Estimated by a model fitted to DFT

1. tetragonal HfO2 (100)/cubic BaSnO3 (100) stack: ML-estimated r²SCAN+rVV10 interfacial work of separation 1.87 J m-2
2. Ce (111)/SrO (110) (rock salt structure): ML-estimated r²SCAN+rVV10 (remark: this method failed a lab check: a work of adhesion's change between two substrates) interfacial work of separation 1.83 J m-2
3. hexagonal Ru7B3 (11-20)/cubic HfRu (110) stack: ML-estimated r²SCAN+rVV10 interfacial work of separation 5.26 J m-2
4. cubic NiSi2 (111)/orthorhombic BaBr2 (100) stack: ML-estimated r²SCAN+rVV10 (remark: this method failed a lab check: work of separation) interfacial work of separation 0.39 J m-2
5. P-62m Pd2Si(10-10) on I-43d Cu15Si4(100): ML-estimated r²SCAN+rVV10 interfacial work of separation 2.9 J m-2
6. Ru(0001) on WSi2(001) (molybdenum disilicide structure): ML-estimated r²SCAN+rVV10 (remark: this method has passed no lab check, and failed one on pairs that react) interfacial work of separation 4.63 J m-2
7. cubic ScF3 (100)/hexagonal MoSe2 (0001) stack: ML-estimated r²SCAN+rVV10 interfacial work of separation 0.23 J m-2
8. tetragonal TiH2 (101)/6H SiC (0001)A stack: ML-estimated r²SCAN+rVV10 (remark: this method failed a lab check: work of separation) interfacial work of separation 3.15 J m-2
9. orthorhombic RuAs2 (101)/cubic RuTe2 (100) stack: ML-estimated r²SCAN+rVV10 interfacial work of separation 1.96 J m-2
10. rhombohedral SrCN2 (01-12)/orthorhombic Ge2ON2 (110) stack: ML-estimated r²SCAN+rVV10 interfacial work of separation 1.2 J m-2
11. orthorhombic Ni2Si (001)/cubic Al (111) stack: ML-estimated r²SCAN+rVV10 interfacial work of separation 3.29 J m-2
12. Al(001) on HfO2(110) (polar orthorhombic hafnia structure): ML-estimated r²SCAN+rVV10 (remark: this method failed a lab check: a work of adhesion's change between two substrates) interfacial work of separation 1.58 J m-2
13. cubic PaIr3 (111)/trigonal PtSe2 (0001) stack: ML-estimated r²SCAN+rVV10 interfacial work of separation 1.76 J m-2
14. I4/mmm ZrH2(101) on Pm-3n Mo3Si(100): ML-estimated r²SCAN+rVV10 interfacial work of separation 2.82 J m-2
15. cubic NdS (100)/cubic RhSi (100) stack: ML-estimated r²SCAN+rVV10 interfacial work of separation 1.82 J m-2
16. rhombohedral LaCuO3 (11-20)/hexagonal AlTi4N3 (0001) stack: ML-estimated r²SCAN+rVV10 interfacial work of separation 7.27 J m-2
17. P21212 As2SO6(001) on P63/mmc BaAgP(10-12): ML-estimated r²SCAN+rVV10 interfacial work of separation 0.8 J m-2
18. Pnnm RuP2(101) on Fm-3m CaSe(100): ML-estimated r²SCAN+rVV10 interfacial work of separation 0.89 J m-2
19. cubic Co2MnSi (110)/orthorhombic Nb2B3 (010) stack: ML-estimated r²SCAN+rVV10 interfacial work of separation 4.13 J m-2
20. trigonal Sc2C (01-11)/cubic Pb (100) stack: ML-estimated r²SCAN+rVV10 interfacial work of separation 1.45 J m-2
21. orthorhombic CrB4 (100)/cubic PbF2 (111) stack: ML-estimated r²SCAN+rVV10 (remark: this method failed a lab check: work of separation) interfacial work of separation 1.7 J m-2
22. cubic NdMg2 (110)/cubic Ni3Si (110) stack: ML-estimated r²SCAN+rVV10 interfacial work of separation 3.69 J m-2
23. cubic Pt (110)/cubic Co2MnGe (110) stack: ML-estimated r²SCAN+rVV10 interfacial work of separation 4.62 J m-2
24. Fd-3m LiGa(110) on P63mc CdSe(11-20): ML-estimated r²SCAN+rVV10 (remark: this method failed a lab check: work of separation) interfacial work of separation 0.97 J m-2
25. cubic Fe3O4 (100)/cubic Au (100) stack: ML-estimated r²SCAN+rVV10 interfacial work of separation 1.63 J m-2
26. tetragonal MnPt (101)/cubic CrN (100) stack: ML-estimated r²SCAN+rVV10 (remark: this method failed a lab check: work of separation) interfacial work of separation 2.35 J m-2
27. cubic PtSn2 (110)/rhombohedral InF3 (10-14) stack: ML-estimated r²SCAN+rVV10 (remark: this method failed a lab check: work of separation) interfacial work of separation 0.74 J m-2
28. I-42d ZnSnSb2(110) on F-43m YNiSb(110): ML-estimated r²SCAN+rVV10 interfacial work of separation 1.85 J m-2
29. tetragonal Hf2Ge (211)/tetragonal Ti5Te4 (110) stack: ML-estimated r²SCAN+rVV10 interfacial work of separation 1.53 J m-2
30. hexagonal ScB2 (11-20)/cubic LuRh2 (100) stack: ML-estimated r²SCAN+rVV10 interfacial work of separation 4.37 J m-2
31. orthorhombic Ti3B4 (001)/tetragonal Nb3B2 (110) stack: ML-estimated r²SCAN+rVV10 interfacial work of separation 4.23 J m-2
32. Pnna BiNbO4(010) on Pnma SrZnO2(001): ML-estimated r²SCAN+rVV10 interfacial work of separation 0.57 J m-2